hexagonal Cd5(PO4)3Cl in P63/m, no. 176 was studied in ML-DFT (r2SCAN), where its hole effective mass equals 2.42 m₀.
Within ML-r²SCAN with hybrid band edges, after melting in r²SCAN, amorphous Ta0.7La0.3O2.2 on Ge (remark: this method failed a lab check) is found to have an electron tunneling barrier of 2.14 eV.
Within ML-DFT (r2SCAN), monoclinic TlV5Se8 in Cm, no. 8 is found to have a direction-averaged phonon thermal conductivity of the isotopically pure crystal at 300 K from the Boltzmann transport equation with r2SCAN of 1.35 W m⁻¹ K⁻¹.
Within ML-DFT (r2SCAN), a (100)-oriented monoclinic CaY2Ag2O5 surface in P21/c, no. 14 (from the bulk band edges) is found to have an ionisation energy of 4.76 eV.
Within ML-DFT (r2SCAN), the (100) surface of Sc3Ga8Co6Cu in Immm is found to have a specific surface energy of 1.58 J/m².
a (100)-oriented monoclinic Sn2Zr surface in C2/m, no. 12 was studied in ML-DFT (r2SCAN), where its work function φ equals 4.28 eV.
Within ML-r²SCAN with HSE06 band edges, silicon(111) covered by osmium dioxide, with As segregated at the interface (remark: this method failed a lab check) is found to have a ΦBn of 0.30 eV.
triclinic Fe3Rh2Ir6 in P-1, no. 2 was studied in ML-DFT (r2SCAN), where its free-carrier plasma frequency equals 2.86 eV.
rhombohedral Hf3HgB in R-3, no. 148 was studied in ML-DFT (r2SCAN), where its B0 equals 130 GPa.
the Ni3Ga/a-HfO2 interface was studied in ML-DFT (r2SCAN) (remark: a learned potential made the glass), where its unrelaxed work of adhesion equals 1.53 J/m².
Within ML-r²SCAN+rVV10 with HSE06 band edges, the tetragonal CsAgO(100)/orthorhombic Sr2SnS4(010) interface is found to have a valence band offset ΔEv (positive if lower in Sr2SnS4) of 0.43 eV.
Within ML-r²SCAN+rVV10, monoclinic Na3BiPu2S6 in C2/m, no. 12 (remark: without LO-TO splitting) is found to have a highest phonon wavenumber at q = 0 (without LO–TO splitting) of 274 1/cm.
Within ML-DD-RSH-CAM, Zr_{S} in orthorhombic CsB3S5 in P212121, no. 19 (remark: further charges may be stable) is found to have an acceptor ionization energy (0/−) of 3.40 eV.
Within ML-DFT (r2SCAN), tetragonal ordered Hf0.9375Ti0.0625O2 in I-42m, no. 121 (remark: without LO-TO splitting) is found to have a highest phonon wavenumber at q = 0 (without LO–TO splitting) of 761 1/cm.
Within ML-HSE06+SOC, an In0.875Al0.0625Ga0.0625P/indium phosphide heterostructure, coherently strained to (001)-oriented GaAs (remark: this method failed a lab check) is found to have a valence band offset ΔEv (positive if lower in InP) of -0.07 eV.
a (113)-oriented tetragonal VRu4Co surface in P4/mmm, no. 123 was studied in ML-DFT (r2SCAN), where its specific surface energy equals 2.66 J/m².